Rough figures, taken from calculations and perturbed at random.

Q: What is the approximate HSE06 hybrid DFT binding energy (positive if they attract) (Fermi level at mid-gap) for a vacant gallium site adjacent to substitutional zinc on the gallium site in beta-Ga$_{2}$O$_{3}$ (remark: Zn_Ga–v_Ga(-3) may not be converged; Zn_Ga–v_Ga can rearrange into a lower defect; the host may rearrange around v_Ga(-2); v_Ga can rearrange into a lower defect)? A: -0.1 eV.
In this work, the hole barrier for AlGaN$_{2}$ (0001) contacted by VRh$_{3}$ (remark: this method failed its lab check) at the approximate r2SCAN with HSE06 band edges level is about 1.57 eV.
System: In$_{2}$AsP (001) contacted by Au$_{3}$In (remark: this method failed its lab check); functional: approximate r2SCAN with HSE06 band edges; hole barrier: about 0.15 eV.
Method: approximate HSE06 hybrid DFT; property: conduction band offset (In0.5Al0.5P less In0.5Ga0.5P); structure: the junction between the In$_{0.5}$Al$_{0.5}$P layer and the underlying (001)-oriented In$_{0.5}$Ga$_{0.5}$P; value: about 0.3 eV.
Approximate r2SCAN meta-GGA predicts the lowest energy found relative to the nearest pair (charge +2, 4.7 Å apart) for substitutional tin on the gallium site adjacent to substitutional selenium on the arsenic site in zinc-blende AsGa to be -0.19 eV.
Method: approximate HSE06 hybrid DFT; property: shift of the band offsets (In0.5Ga0.5As less InP); structure: N in place of As or P at the interface of In0.5Ga0.5As on InP(001) (1.43×10¹⁴ per cm²); value: about 0.01 eV.
Within approximate r2SCAN meta-GGA, the energy relative to the main interface site (in place of Si, in the interior of Si) for an interfacial Tl_Ge or Tl_Si defect in the Ge/Si(111) heterostructure (1.95×10¹⁴ atoms/cm²) comes to about 0.3 eV.
Note that the approximate r2SCAN (VASP, relaxed) shift of the electron barrier for C in a void of the film (site 3, with no as neighbours) at a contact of amorphous Ti0.33Si0.67 on Si, sample 4 is about -0.2 eV.
